Estimated by a model fitted to DFT

According to ML-estimated HSE06, a Cd(Zn)-H(i) pair in indium gallium zinc oxide (InGaZnO4) in P2/m (an ordered alloy) has a complex binding energy (energy cost of separating the pair) for Cd(Zn)⁰ + H(i)⁺ ⇌ (Cd(Zn)–H(i))⁺ of 0.12 eV.

According to surrogate HSE06, a Be(Mg)-Mn(Mg) pair in magnesium oxide (MgO) has a complex binding energy (energy cost of separating the pair) for EF at the CBM of 0.43 eV.

According to surrogate HSE06, a F(i)-Na(i) pair in 4H-SiC has a complex binding energy (energy cost of separating the pair) for F(i)⁻ + Na(i)⁺ ⇌ (F(i)–Na(i))⁰ of 0.86 eV.

According to surrogate HSE06, a Na(Hf)-C(i) pair in monoclinic HfO2 in P21/c has a complex binding energy (energy cost of separating the pair) for Fermi level at the host's own trapped hole's level of 0.83 eV.

At the ML-predicted HSE06 level, a Si(La)-Ta(La) pair in hexagonal La2O3 shows a complex binding energy (energy cost of separating the pair) for Si(La)⁺ + Ta(La)⁰ ⇌ (Si(La)–Ta(La))⁺ of 0.55 eV.

According to surrogate HSE06, a Si(C)-F(i) pair in C in Fd-3m has a complex binding energy (energy cost of separating the pair) for EF at midgap of -0.22 eV.

At the surrogate HSE06 level, a La(Cu)-V(O) pair in copper oxide (Cu2O) in Pn-3m shows a complex binding energy (energy cost of separating the pair) for EF at midgap of 0.48 eV.

At the ML-predicted HSE06 level, a C(i)-H(i) pair in zinc-blende ZnS in F-43m shows a complex binding energy (energy cost of separating the pair) for C(i)⁰ + H(i)⁻ ⇌ (C(i)–H(i))⁻ of 1.91 eV.

At the estimated HSE06 level, a Ge(Si)-P(N) pair in beta-Si3N4 shows a complex binding energy (energy cost of separating the pair) for Ge(Si)⁰ + P(N)²⁺ + h⁺ ⇌ (Ge(Si)–P(N))³⁺ of 0.87 eV.

According to ML-predicted HSE06, a Sn(Al)-V(O) pair in sapphire (Al2O3) has a complex binding energy (energy cost of separating the pair) for Sn(Al)⁻ + V(O)²⁻ ⇌ (Sn(Al)–V(O))³⁻ of 2.55 eV.

According to surrogate HSE06, a Hf(Ga)-H(i) pair in CuAu-type In0.5Ga0.5As (an ordered alloy) has a complex binding energy (energy cost of separating the pair) for Hf(Ga)⁺ + H(i)⁺ + 2 e⁻ ⇌ (Hf(Ga)–H(i))⁰ of 0.1 eV.

According to ML-estimated HSE06, an Y(Zn)-Fe(i) pair in zinc telluride (ZnTe) has a complex binding energy (energy cost of separating the pair) for Y(Zn)⁺ + Fe(i)⁰ ⇌ (Y(Zn)–Fe(i))⁺ of 0.23 eV.

According to ML-HSE06, a Mn(Al)-V(N) pair in aluminum nitride (AlN) has a complex binding energy (energy cost of separating the pair) for EF at midgap of 1.52 eV.

At the ML-estimated HSE06 level, Pt on Ge's site next to a vacancy of Si in zinc-blende SiGe in F-43m (an ordered alloy) shows a complex binding energy (energy cost of separating the pair) for Pt(Ge)⁰ + V(Si)⁻ ⇌ (Pt(Ge)–V(Si))⁻ of 1.81 eV.

According to surrogate HSE06, a Ca(La)-Ta(La) pair in rhombohedral LaAlO3 has a complex binding energy (energy cost of separating the pair) for Ca(La)⁰ + Ta(La)²⁺ ⇌ (Ca(La)–Ta(La))²⁺ of 0.25 eV.

At the ML-HSE06 level, a Co(i)-H(i) pair in hexagonal BN shows a complex binding energy (energy cost of separating the pair) for Co(i)⁺ + H(i)⁻ ⇌ (Co(i)–H(i))⁰ of 2.02 eV.